# Output of a DFT surrogate for materials that may not exist

When the (100) surface of CsNbBAsO6 (Pna21) is calculated with ML-r2SCAN, the ionization energy is 5.41 eV.
We ran ML-r2SCAN on the (3-1-21) surface plane of CsInSiO4 (R3) and found that its ionization energy is 5.15 eV.